These calculated values have been blurred a little, so none is exact

{"compound": "monoclinic HfO2", "space_group": "P21/c", "system": "Al on Hf's site next to Ta on Hf's site", "method": "approximate HSE06", "(-/0) level's depth below the conduction band minimum [eV]": 0.59}